# Neural-network predictions (not first-principles results)

Calculations on orthorhombic Al$_2$N$_3$NaZn (Pmn2$_1$, No. 31) with ML-DFT-r2SCAN yield an incompressibility of 148 GPa.

With ML-DFT-HSE06, we obtain for monoclinic GaLaO$_6$W (P2/c, No. 13) a predicted band gap of 4.54 eV.

Calculations on monoclinic Cu$_6$In$_2$La$_3$O$_{15}$Sc (P2$_1$/m, No. 11) with ML-DFT-r2SCAN yield an electronic dielectric constant of 5.88.

With ML-r2SCAN+rVV10, we obtain for a P-3m1 Rb$_2$PtC$_2$ (11-20)/Fddd TiSi$_2$ (001) stack (remark: this method failed a lab check) a separation work of 1.01 J m-2.

With ML-r2SCAN+rVV10 with HSE06 band edges, we obtain for v$_{Mg}$ in tetragonal CaMgTe$_2$ (I-42d, No. 122) (remark: further charges may be stable) a transition level ε(1−/0) measured from the VBM of 1.23 eV.

Calculations on trigonal InMo$_2$O$_8$Rb (P-3m1, No. 164) with ML-r2SCAN and HSE06 yield an ε$_s$ of 6.42.

Calculations on triclinic C$_{19}$H$_{18}$OS (P-1, No. 2) with ML-r2SCAN+rVV10 yield a m$_e$* of 6.0 m0.

Calculations on Pb(001) on TaN-ended TaN(0001) (ε-TaN structure) with ML-r2SCAN+rVV10 (remark: this method failed a lab check) yield an ideal work of separation (W$_{sep}$) of 1.08 J m-2.

With ML-r2SCAN and r2SCAN+rVV10, we obtain for orthorhombic Ba$_2$InNdO$_5$ (Cmc2$_1$, No. 36) an ε$_s$ of 17.8.

With ML-r2SCAN with HSE06 band edges, we obtain for Ga$_{Pb}$ in monoclinic ordered PbZr$_{0.8}$Ti$_{0.2}$O$_3$ (Cm, No. 8) (remark: further charges may be stable) a transition level ε(1−/0) measured from the VBM of 2.40 eV.

With ML-DFT-r2SCAN, we obtain for the (0001) surface of rhombohedral B$_2$O$_6$SrZr (R-3, No. 148) an IP of 4.63 eV.

With ML-r2SCAN+rVV10 and HSE06, we obtain for monoclinic C$_4$H$_{10}$N$_2$O$_{10}$Zn (C2/c, No. 15) an electronic dielectric constant of 2.43.

With ML-r2SCAN+rVV10 with HSE06 band edges, we obtain for La$_{Hg}$ in rhombohedral ordered Hg$_{0.5}$Cd$_{0.5}$Se$_{0.5}$S$_{0.5}$ (R3m, No. 160) (remark: further charges may be stable) a transition level ε(0/1+) measured from the VBM of 0.65 eV.

With ML-r2SCAN+U, we obtain for the (112) surface of orthorhombic MnMoO$_4$ (Cmcm, No. 63) (from the bulk band edges) an IP of 6.90 eV.

With ML-DFT-r2SCAN, we obtain for amorphous Sc68Co29Ta3 oxide (remark: a learned potential made the glass) a static relative permittivity ε$_r$ of 19.4.

With ML-DFT-r2SCAN, we obtain for PtSb in contact with Si (111) a specific interface energy γ$_i$ of -0.14 J m-2.

With ML-DFT-r2SCAN, we obtain for orthorhombic AgAlS$_3$TeZn$_2$ (Pmn2$_1$, No. 31) a lattice contribution to the thermal conductivity at 300 K (directional average, single isotope per element, r2SCAN + BTE) of 2.59 W m⁻¹ K⁻¹.

With ML-r2SCAN with HSE06 band edges, we obtain for In$_{i}$ in triclinic In$_2$O$_6$Te (P1, No. 1) (under the most favorable growth conditions for the defect) (remark: further charges may be stable) a formation energy ΔE$_f$ with the Fermi level at the center of the bandgap of 0.54 eV.

With ML-DFT-r2SCAN, we obtain for non-crystalline titanium silicon oxide (Si/(Ti+Si) = 0.34) (remark: a learned potential made the glass) a static relative permittivity ε$_r$ of 14.0.

Calculations on the (111) surface of cubic Ho$_3$SeTl (Pm-3m, No. 221) with ML-DFT-r2SCAN yield a workfunction of 3.73 eV.

Calculations on the (010) surface of Hf3Ir5 (Cmmm) with ML-DFT-r2SCAN yield a workfunction of 4.43 eV.

Calculations on the (10-1) surface of monoclinic KMo$_3$O$_{14}$P$_2$ (P2$_1$/m, No. 11) (from the bulk band edges) with ML-DFT-HSE06 yield an IP of 6.98 eV.

With ML-r2SCAN+rVV10 with HSE06 band edges, we obtain for the Ca$_2$N–single-layer WSi$_2$N$_4$ interface (remark: this method failed a lab check) a φ$_{Bn}$ of 0.20 eV.

With ML-r2SCAN+rVV10, we obtain for a P4$_2$/mnm TiO$_2$ (100)/P4$_2$/m La$_2$Pd$_2$O$_5$ (100) stack (remark: this method failed a lab check) a separation work of 1.05 J m-2.

Calculations on amorphous SiO2/HfO2 with an oxide layer of 75% V and 25% Ca with ML-DFT-r2SCAN (remark: a learned potential made the glass; this method failed a lab check; the HfO2 is largely crystalline) yield a ΔV$_T$ of -0.361 V.

Calculations on the a-ZrO$_2$/ZrV interface with ML-DFT-r2SCAN (remark: a learned potential made the glass) yield a work of separation with slabs frozen at the interface geometry of 4.17 J m-2.

With ML-r2SCAN+rVV10 with HSE06 band edges, we obtain for the ZrSiS–single-layer MoSi$_2$N$_4$ interface (remark: this method failed a lab check) a φ$_{Bn}$ of 1.26 eV.

With ML-r2SCAN+rVV10, we obtain for the (103) surface of orthorhombic CaN$_2$Ti$_2$ (Immm, No. 71) a workfunction of 2.92 eV.

With ML-r2SCAN+rVV10, we obtain for monoclinic Al$_6$Br$_4$H$_{12}$HgO$_2$ (Pm, No. 6) an effective mass (holes) of 1.80 m0.

With ML-DFT-PBEsol, we obtain for LaCo2SbN (Cmcm) a modulus of rigidity (G) of 62 GPa.

Calculations on monoclinic BBe$_2$BrO$_3$ (P2/c, No. 13) with ML-r2SCAN0 yield a heat of formation of -2.58 eV per atom.

Calculations on non-crystalline Ge–Si–Sb–Te (23 at.% Ge, 45 at.% Si, 7 at.% Sb and 25 at.% Te) with an ML model of a learned potential yield a ρ of 4.45 g/cc.